As4 Be1 Ge2 Zn1 in I-4, magnesium-on-zinc substitution by ML-DFT-HSE06 (remark: further charges may be stable) → transition level above valence band (0/-1) 1.59 eV
CrTi2N3 in Immm by ML-DFT-r2SCAN → shear modulus 187 GPa
LiTe3I in Pmna by ML-r²SCAN+rVV10 → hole mass 0.82 m_e
Cs2TcF6 in P-3m1, (10-12) surface, from the bulk band edges by ML-DFT-r2SCAN → ionization potential 6.54 eV
Al2 O5 Sr1 Zn1 in C2 by ML-PBE0 (remark: without LO-TO splitting) → highest zone-center phonon 868 cm-1
Nd2 S4 Sn1 in I-42d, tin self-interstitial, in the growth that favours it most by ML-r²SCAN with HSE06 band edges (remark: further charges may be stable) → formation energy with Fermi level in mid gap 2.53 eV
amorphous P51Ni31Al18 oxide by ML-r²SCAN with HSE06's shift (remark: a learned potential made the glass; this method failed a lab check) → predicted Tauc gap 5.45 eV
orthorhombic La2TiO5 by ML-DFT-r2SCAN → electronic permittivity by r2SCAN 4.29